Machine-learning estimates, not calculations

estimated r2SCAN+rVV10 predicts that the SnF₃(111)/6H SiC(0001)B interface has a work of separation of 2.3 J m-2.

estimated r2SCAN+rVV10 predicts that Sc(0001) deposited on MoO₂(1̄01) (remark: this method has passed no lab check, and failed one on pairs that react) has a work of separation of 4 J m-2.

estimated r2SCAN+rVV10 gives the NaMgF₃(001)/cubic ZnS(110) interface a work of separation of 0.8 J m-2.

estimated r2SCAN+rVV10 predicts that the TiRu(111)/HfB₁₂(100) interface has a work of separation of 4.6 J m-2.